Crystal & Symmetry & Method & 550 nm reflectance [%] \\
\hline
trigonal Ba$_2$PtBi$_6$ & #164 & ML-r2SCAN+rVV10 & 60 \\
Y5Ni2 & C2/c & ML-r²SCAN & 53 \\